Machine-learning estimates, not calculations

| compound | method | remark | result |
|---|---|---|---|
| I4/mmm KAgO(110)/Pbcn Rh2O3(100) interface | surrogate r2SCAN+rVV10 | - | work per unit area to separate the interface into two free surfaces 1.15 J m⁻² |
| P4/mmm NbIr(101) on I-42d CuBSe2(101) | surrogate r2SCAN+rVV10 | this method failed a lab check: work of separation | work per unit area to separate the interface into two free surfaces 2.35 J m⁻² |
| P4mm PbTiO3(100)/Fm-3m Na2Se(111) interface | surrogate r2SCAN+rVV10 | - | work per unit area to separate the interface into two free surfaces 0.93 J m⁻² |
| I4/mmm In(101)/P4/mcc TaTe4(100) interface | surrogate r2SCAN+rVV10 | - | work per unit area to separate the interface into two free surfaces 0.58 J m⁻² |
| P6/mmm ThIr5(10-10) on Pm-3n Nb3Pt(110) | surrogate r2SCAN+rVV10 | - | work per unit area to separate the interface into two free surfaces 5.36 J m⁻² |
| Sb(0001) bonded to α-MoB-type MoB(112) | surrogate r2SCAN+rVV10 | this method has passed no lab check, and failed one on pairs that react | reversible work per unit area to separate the interface into two free surfaces 1.25 J m⁻² |
| Tl(0001) bonded to Al-terminated γ-LiAlO2-type LiAlO2(101) | surrogate r2SCAN+rVV10 | this method failed a lab check: a work of adhesion's change between two substrates | reversible work per unit area to separate the interface into two free surfaces 0.67 J m⁻² |
| I4_1/amd Sn(101)/Pnma TaVO5(100) interface | surrogate r2SCAN+rVV10 | this method failed a lab check: work of separation | work per unit area to separate the interface into two free surfaces 0.39 J m⁻² |
| P6/mmm YB2(10-11)/Fm-3m Pt(100) interface | surrogate r2SCAN+rVV10 | - | work per unit area to separate the interface into two free surfaces 4.61 J m⁻² |
| I4/mmm In(001)/Cmcm CaAg(111) interface | surrogate r2SCAN+rVV10 | - | work per unit area to separate the interface into two free surfaces 1.47 J m⁻² |
| Pd(001) bonded to scheelite-type PbWO4(001) | surrogate r2SCAN+rVV10 | this method failed a lab check: a work of adhesion's change between two substrates | reversible work per unit area to separate the interface into two free surfaces 0.94 J m⁻² |
| P-3m1 Ta2C(0001)/I4/mmm HfH2(112) interface | surrogate r2SCAN+rVV10 | - | work per unit area to separate the interface into two free surfaces 3.15 J m⁻² |
| Fm-3m Au(110)/P2_1/c Pt5Se4(001) interface | surrogate r2SCAN+rVV10 | - | work per unit area to separate the interface into two free surfaces 1.43 J m⁻² |
| Im-3m W(110)/Pnma MoGe2(001) interface | surrogate r2SCAN+rVV10 | - | work per unit area to separate the interface into two free surfaces 4.27 J m⁻² |
| Imma BaAg2(011)/Immm RbO(001) interface | surrogate r2SCAN+rVV10 | this method failed a lab check: work of separation | work per unit area to separate the interface into two free surfaces 0.26 J m⁻² |
| Pm-3m NiAl(110)/Fm-3m Ag(111) interface | surrogate r2SCAN+rVV10 | - | work per unit area to separate the interface into two free surfaces 2.37 J m⁻² |